Compound & Symmetry & System & Functional & Remark & Result \\
\hline
Ta$_{22}$Nb$_{2}$C$_{3}$N$_{21}$ & I4mm & - & ML-DFT (r2SCAN) & - & estimated band gap 0.00 eV \\
R-3m Ca2PI(0001) on Fd-3m Ge(111), fit 2 & - & - & ML-r²SCAN+rVV10 with HSE06 band edges & - & valence offset (film less substrate) -0.98 eV \\
MgScCo$_{4}$HS$_{9}$ & Cc & temp. 300 K & ML-DFT (r2SCAN) & - & isotopically pure lattice thermal conductivity 4.9 W/(m K) \\
FeSn$_{2}$GeS$_{4}$ & P1 & (101) surface, from the bulk band edges & ML-hybrid DFT (HSE06) & - & ionization energy 5.32 eV \\
BiBO$_{3}$ (bismuth orthoborate) & P$\bar{4}$ & (210) surface & ML-r²SCAN+D4 & - & ionization energy 5.96 eV \\
Fe13Ge3 & P4/mmm & (101) surface & ML-RPBE & - & adsorption energy of OH by RPBE -0.64 eV \\
Y$_{2}$Th$_{3}$S$_{9}$ & I$\bar{4}$m2 & - & ML-hybrid DFT (HSE06) & without LO-TO splitting & highest zone-center phonon frequency 349 cm-1 \\
CrP3O9 & C2/c & Cr migration by the vacancy mechanism, charge: 2, path: the easiest & ML-r²SCAN+U on a learned potential's paths & - & migration barrier 3.13 eV \\
MgCuPtO$_{4}$ & Imma & (001) surface, from the bulk band edges & ML-hybrid DFT (HSE06) & - & ionization energy 6.61 eV \\
Y3SnTe3 & Fd-3m & - & ML-r²SCAN+rVV10 & - & formation energy -1.40 eV/atom \\
Ti2Pt2Cd3 & Cmmm & (021) surface & ML-DFT (r2SCAN) & - & surface energy 1.22 J/m2 \\
Y$_{4}$GaSeS$_{2}$ & P2/m & - & ML-DFT (r2SCAN) & - & shear modulus 48.5 GPa \\
Fr3As2Br9 & P-3m1 & (01-12) surface, from the bulk band edges & ML-hybrid DFT (HSE06) & - & ionization energy 6.04 eV \\
CrPaSn$_{2}$O$_{8}$ & I$\bar{4}$m2 & - & ML-r²SCAN+U & - & mean electron effective mass 2.28 m_e \\
interface of InAlP (37.5% In) with AlGaAs (62.5% Al), strained to GaAs (001) & - & - & ML-HSE06+SOC & this method failed a lab check & electron barrier from the first layer into the second 0.29 eV \\
SrCa2V2O8 & R-3 & - & ML-DFT (r2SCAN) & without LO-TO splitting & highest zone-center phonon frequency 905 cm-1 \\